A fitted model's guesses:

Compound & Symmetry & Case & Functional & Remark & Result \\
\hline
Hf2Zr3FeRe & I4mm & (110) surface & ML-RPBE & - & adsorption energy of N by RPBE -2.62 eV \\
Ga$_{0.0625}$In$_{0.9375}$As/Ga$_{0.5}$In$_{0.5}$As, pseudomorphic on InP(110) & - & - & ML-HSE06+SOC & this method failed a lab check & hole barrier from the first layer into the second 0.17 eV \\
CaO$_3$Sr$_2$ & P$\bar{3}$m1 & point defect Cl$_{\mathrm{O}}$ & ML-r²SCAN with HSE06 band edges & further charges may be stable & transition level above valence band (+1/0) 4.88 eV \\
Ag$_4$Ba$_4$K$_2$Li$_2$Po$_3$Te$_9$ & R$\bar{3}$m & - & ML-r²SCAN+rVV10 & - & mean lattice thermal conductivity with one isotope of each element at 300 K by the Boltzmann equation in r2SCAN 0.75 W/(m K) \\